Estimates for ideal, clean interfaces

{"compound": "4H SiC (0001)B/Sr₂ZnN₂ (110) junction", "method": "ML-predicted r2SCAN+rVV10", "work per unit area to separate the interface into two free surfaces [J/m^2]": 1.9}
{"compound": "P6/mmm BaAg5(0001) on Fm-3m TiN(100)", "method": "ML-predicted r2SCAN+rVV10", "work per unit area to separate the interface into two free surfaces [J/m^2]": 1.2}
{"compound": "CaZnF₄ (101)/AlInN₂ (100) [wurtzite (11-20)] junction", "method": "ML-predicted r2SCAN+rVV10", "work per unit area to separate the interface into two free surfaces [J/m^2]": 2}
{"compound": "Nb₃S₄ (101̄0)/YOF (0001) junction", "method": "ML-predicted r2SCAN+rVV10", "remark": "this method failed a lab check: work of separation", "work per unit area to separate the interface into two free surfaces [J/m^2]": 0.8}
{"compound": "Fd-3m ZnGa2O4(100) on Fm-3m AgBr(100)", "method": "ML-predicted r2SCAN+rVV10", "work per unit area to separate the interface into two free surfaces [J/m^2]": 0.8}
{"compound": "ZnF₂ (100)/hexagonal Si₃N₄ (112̄0) junction", "method": "ML-predicted r2SCAN+rVV10", "work per unit area to separate the interface into two free surfaces [J/m^2]": 1.8}
{"compound": "YH₂ (111)/cubic ZrO₂ (111) junction", "method": "ML-predicted r2SCAN+rVV10", "remark": "this method failed a lab check: work of separation", "work per unit area to separate the interface into two free surfaces [J/m^2]": 1.9}
{"compound": "NdMg₂ (110)/CsBr (110) junction", "method": "ML-predicted r2SCAN+rVV10", "remark": "this method failed a lab check: work of separation", "work per unit area to separate the interface into two free surfaces [J/m^2]": 0.5}
{"compound": "Pm-3m HoTl(111) on 6H SiC(0001)B", "method": "ML-predicted r2SCAN+rVV10", "remark": "this method failed a lab check: work of separation", "work per unit area to separate the interface into two free surfaces [J/m^2]": 3.7}
{"compound": "Fd-3m Fe3O4(110) on Pnma LaLuO3(001)", "method": "ML-predicted r2SCAN+rVV10", "remark": "this method failed a lab check: work of separation", "work per unit area to separate the interface into two free surfaces [J/m^2]": 2.4}
{"compound": "Ca (111)/Ti₂N (111) interface", "method": "ML-predicted r2SCAN+rVV10", "remark": "this method has passed no lab check, and failed one on pairs that react", "reversible work per unit area to separate the interface into two free surfaces [J/m^2]": 1.7}
{"compound": "NiMnSb (111)/hexagonal CdSe (0001)A junction", "method": "ML-predicted r2SCAN+rVV10", "remark": "this method failed a lab check: work of separation", "work per unit area to separate the interface into two free surfaces [J/m^2]": 1.5}
{"compound": "R-3c Al2O3(01-12) on Pa-3 MgTe2(100)", "method": "ML-predicted r2SCAN+rVV10", "work per unit area to separate the interface into two free surfaces [J/m^2]": 0.8}
{"compound": "NdOCl (001)/HgF₂ (110) junction", "method": "ML-predicted r2SCAN+rVV10", "work per unit area to separate the interface into two free surfaces [J/m^2]": 1}
{"compound": "NbGa₃ (112)/AlP (110) junction", "method": "ML-predicted r2SCAN+rVV10", "remark": "this method failed a lab check: work of separation", "work per unit area to separate the interface into two free surfaces [J/m^2]": 1.5}
{"compound": "Ni(001) on VSi2(0001) (C40 structure)", "method": "ML-predicted r2SCAN+rVV10", "remark": "this method has passed no lab check, and failed one on pairs that react", "reversible work per unit area to separate the interface into two free surfaces [J/m^2]": 4.9}